{"formula": "KNd2NbO6", "sg": "P21/c", "xc": "ML-r²SCAN", "formation energy [eV/atom]": -3.22}